Properties predicted by machine learning for materials that may not exist (not calculations)

| crystal | space group | theory | bulk modulus B [GPa] |
|---|---|---|---|
| Hg2Cu13 | P-1, No. 2 | ML-r²SCAN | 135 |
| C11H10Cu2I2As2S | P-1 | ML-r2SCAN+rVV10 | 13.8 |